Machine-learning estimates for known or invented materials:

ML-r2SCAN run on crystalline Mo3WN4/a-Al2O3 interface (remark: a learned potential made the glass; this method failed a lab check) finished: WF_eff = 4.3 eV
ML-r2SCAN run on AlGa on amorphous Al2O3 (remark: a learned potential made the glass; this method failed a lab check) finished: WF_eff = 3.8 eV
ML-r2SCAN run on Al3Nb on amorphous Al2O3 (remark: a learned potential made the glass; this method failed a lab check) finished: WF_eff = 3.7 eV
ML-r2SCAN run on AlLa/a-Al2O3 interface (remark: a learned potential made the glass; this method failed a lab check) finished: WF_eff = 3.4 eV
ML-r2SCAN run on Ti3La/a-ZrO2 interface, interfacial oxygen 2 nm⁻² (remark: a learned potential made the glass; this method failed a lab check) finished: WF_eff = 3.5 eV
ML-r2SCAN run on Pt3Cr/a-ZrO2 interface (remark: a learned potential made the glass; this method failed a lab check) finished: WF_eff = 4.8 eV
ML-r2SCAN run on largely disordered IrTa/a-HfO2 interface (remark: a learned potential made the glass; this method failed a lab check) finished: WF_eff = 4.1 eV
ML-r2SCAN run on Sn3Ti/a-SiO2 interface (remark: a learned potential made the glass; this method failed a lab check) finished: WF_eff = 4.2 eV
ML-r2SCAN run on crystalline PdRe/a-SiO2 interface (remark: a learned potential made the glass; this method failed a lab check) finished: WF_eff = 4.6 eV
ML-r2SCAN run on Ir3Cd/a-HfO2 interface, interfacial oxygen 4.5 nm⁻² (remark: a learned potential made the glass; this method failed a lab check) finished: WF_eff = 5.2 eV
ML-r2SCAN run on Ta3Nb/a-HfO2 interface (remark: a learned potential made the glass; this method failed a lab check) finished: WF_eff = 3.7 eV
ML-r2SCAN run on IrV/a-ZrO2 interface (remark: a learned potential made the glass; this method failed a lab check) finished: WF_eff = 4.3 eV
ML-r2SCAN run on largely disordered AlBe on amorphous Al2O3 with 4.5 O/nm² between them (remark: a learned potential made the glass; this method failed a lab check) finished: WF_eff = 3.4 eV
ML-r2SCAN run on TaNi/a-HfO2 interface (remark: a learned potential made the glass; this method failed a lab check) finished: WF_eff = 3.9 eV
ML-r2SCAN run on crystalline Ti3ScN4/a-HfO2 interface, interfacial oxygen 7 nm⁻² (remark: a learned potential made the glass; this method failed a lab check) finished: WF_eff = 4.7 eV
ML-r2SCAN run on Sr3Fe/a-ZrO2 interface (remark: a learned potential made the glass; this method failed a lab check) finished: WF_eff = 3.6 eV
ML-r2SCAN run on crystalline Ti3TaN4 on amorphous Al2O3 with 7 O/nm² between them (remark: a learned potential made the glass; this method failed a lab check) finished: WF_eff = 5.8 eV
ML-r2SCAN run on CaGa/a-Al2O3 interface (remark: a learned potential made the glass; this method failed a lab check) finished: WF_eff = 3.3 eV
ML-r2SCAN run on crystalline Zr3HfY4/a-ZrO2 interface (remark: a learned potential made the glass; this method failed a lab check) finished: WF_eff = 3.6 eV
ML-r2SCAN run on SbSr/a-Al2O3 interface, interfacial oxygen 2 nm⁻² (remark: a learned potential made the glass; this method failed a lab check) finished: WF_eff = 3.8 eV
ML-r2SCAN run on largely disordered ReOs on amorphous HfO2 (remark: a learned potential made the glass; this method failed a lab check) finished: WF_eff = 4.4 eV
ML-r2SCAN run on crystalline MoOs/a-Al2O3 interface (remark: a learned potential made the glass; this method failed a lab check) finished: WF_eff = 4.6 eV
ML-r2SCAN run on crystalline ReTa/a-Al2O3 interface, interfacial oxygen 2 nm⁻² (remark: a learned potential made the glass; this method failed a lab check) finished: WF_eff = 4.2 eV
ML-r2SCAN run on crystalline Pt3W/a-Al2O3 interface, interfacial oxygen 2 nm⁻² (remark: a learned potential made the glass; this method failed a lab check) finished: WF_eff = 5.3 eV